Learned estimates of DFT results for real and hypothetical materials (not calculations).

Calculations on Be migration by the interstitial mechanism in Mg12BeS13 (space group Pm) (charge: 1, path: the easiest) with ML-r2SCAN on a learned potential's paths yield an activation energy for migration of 0.9 eV.
With ML-r2SCAN+rVV10 on a learned potential's paths, we obtain for Zn hopping between interstitial positions in cubic Zn4SSe3 (space group P-43m) (ion charge: 2, path: the easiest) an activation energy for migration of 0.6 eV.
With ML-HSE06 on a learned potential's paths, we obtain for Al vacancy (V_{Al}) diffusion in rhombohedral NiAl6TiO12 (space group R-3) (ion charge: 2, path: the easiest) an activation energy for migration of 1.7 eV.
With ML-r2SCAN on a learned potential's paths, we obtain for Mg migration by the interstitial mechanism in Mg12Ge8S21O7 (space group Cmcm) (charge: 2, path: the easiest) an activation energy for migration of 1.2 eV.
Calculations on Zn vacancy (V_{Zn}) diffusion in monoclinic MgZn4Cd3Te4S4 (space group P21) (ion charge: 2, path: the easiest) with ML-HSE06 on a learned potential's paths yield an activation energy for migration of 1.0 eV.
With ML-r2SCAN+rVV10 on a learned potential's paths, we obtain for Pb vacancy (V_{Pb}) diffusion in monoclinic P2IrPb3Se3 (space group Cm) (ion charge: 2, path: the easiest) an activation energy for migration of 1.1 eV.
Calculations on La hopping between interstitial positions in tetragonal LaPd2GeSb (space group P4/nmm) (path: the easiest) with ML-r2SCAN on a learned potential's paths yield an activation energy for migration of 1.1 eV.
Calculations on O hopping between interstitial positions in monoclinic Cu11Mn13O32 (space group P2/m) (path: the easiest) with ML-r2SCAN on a learned potential's paths yield an activation energy for migration of 0.9 eV.
Calculations on O vacancy (V_{O}) diffusion in rhombohedral K3CuO2 (space group R3) (ion charge: -2, path: the easiest) with ML-HSE06 on a learned potential's paths yield an activation energy for migration of 0.8 eV.
With ML-r2SCAN on a learned potential's paths, we obtain for Ra hopping between interstitial positions in orthorhombic RaSeO3 (space group Pnma) (ion charge: 2, path: the easiest) an activation energy for migration of 0.4 eV.
With ML-r2SCAN on a learned potential's paths, we obtain for In migration by the vacancy mechanism in In (space group Fm-3m) (path: the easiest) an activation energy for migration of 0.2 eV.
With ML-r2SCAN on a learned potential's paths, we obtain for Si vacancy (V_{Si}) diffusion in orthorhombic tantalum disilicide (TaSi2) (space group Fddd) (path: the easiest) an activation energy for migration of 0.4 eV.
With ML-r2SCAN+rVV10 on a learned potential's paths, we obtain for Mg migration by the interstitial mechanism in Ca2MgMnTe4 (space group P-43m) (charge: 2, path: the easiest) an activation energy for migration of 0.4 eV.
Calculations on Al migration by the vacancy mechanism in CaAl2Ge2O8 (space group P-3) (charge: 2, path: the easiest) with ML-HSE06 on a learned potential's paths yield an activation energy for migration of 1.8 eV.
Calculations on In vacancy (V_{In}) diffusion in hexagonal InSiPSe (space group P63mc) (ion charge: 3, path: the easiest) with ML-HSE06 on a learned potential's paths yield an activation energy for migration of 0.9 eV.
With ML-HSE06 on a learned potential's paths, we obtain for Cd hopping between interstitial positions in tetragonal cadmium stannate (Cd2SnO4) (space group P4122) (ion charge: 2, path: the easiest) an activation energy for migration of 0.2 eV.
With ML-r2SCAN on a learned potential's paths, we obtain for B hopping between interstitial positions in orthorhombic YCoB2 (space group Pnma) (path: the easiest) an activation energy for migration of 0.9 eV.
Calculations on Ni migration by the vacancy mechanism in NiPt4S5 (space group P42/mmc) (charge: 1, path: the easiest) with ML-r2SCAN on a learned potential's paths yield an activation energy for migration of 1.9 eV.
Calculations on Ir migration by the interstitial mechanism in Ir3Pt (space group Fm-3m) (path: the easiest) with ML-r2SCAN on a learned potential's paths yield an activation energy for migration of 0.8 eV.
With ML-r2SCAN on a learned potential's paths, we obtain for Sb vacancy (V_{Sb}) diffusion in filled skutterudite KRu4Sb12 (path: the easiest) an activation energy for migration of 1.3 eV.
With ML-r2SCAN on a learned potential's paths, we obtain for O hopping between interstitial positions in orthorhombic YO2Ti (space group Pnma) (path: the easiest) an activation energy for migration of 0.9 eV.
Calculations on Al vacancy (V_{Al}) diffusion in tetragonal KAlSe2 (space group I4/mcm) (ion charge: 1, path: the easiest) with ML-HSE06 on a learned potential's paths yield an activation energy for migration of 1.0 eV.
With ML-r2SCAN on a learned potential's paths, we obtain for N vacancy (V_{N}) diffusion in rhombohedral LaAcN2 (space group R-3m) (path: the easiest) an activation energy for migration of 1.4 eV.
Calculations on Si vacancy (V_{Si}) diffusion in monoclinic Ga5Si (space group C2/c) (path: the easiest) with ML-r2SCAN on a learned potential's paths yield an activation energy for migration of 0.7 eV.
Calculations on Rh hopping between interstitial positions in cubic KBaRhMoO6 (space group F-43m) (ion charge: 2, path: the easiest) with ML-HSE06 on a learned potential's paths yield an activation energy for migration of 1.1 eV.
Calculations on Si hopping between interstitial positions in monoclinic ScSi2O6 (space group P2/c) (ion charge: 2, path: the easiest) with ML-r2SCAN on a learned potential's paths yield an activation energy for migration of 1.6 eV.
With ML-HSE06 on a learned potential's paths, we obtain for Ga vacancy (V_{Ga}) diffusion in monoclinic Ga2Si2O7 (space group C2/m) (ion charge: 3, path: the easiest) an activation energy for migration of 1.5 eV.
Calculations on Ca hopping between interstitial positions in cubic calcium titanate (CaTiO3) (space group Pm-3m) (ion charge: 2, path: the easiest) with ML-r2SCAN on a learned potential's paths yield an activation energy for migration of 0.8 eV.
With ML-HSE06 on a learned potential's paths, we obtain for O migration by the vacancy mechanism in CaLa2O4 (space group Fd-3m) (charge: -2, path: the easiest) an activation energy for migration of 0.8 eV.
Calculations on Ge hopping between interstitial positions in orthorhombic platinum monogermanide (PtGe) (space group Pnma) (path: the easiest) with ML-r2SCAN on a learned potential's paths yield an activation energy for migration of 0.5 eV.
With ML-r2SCAN+rVV10 on a learned potential's paths, we obtain for Cs hopping between interstitial positions in monoclinic CsThSe2F (space group P21/m) (ion charge: 1, path: the easiest) an activation energy for migration of 0.2 eV.
With ML-r2SCAN on a learned potential's paths, we obtain for Nb migration by the interstitial mechanism in Nb11Os4 (space group Fm-3m) (path: the easiest) an activation energy for migration of 0.5 eV.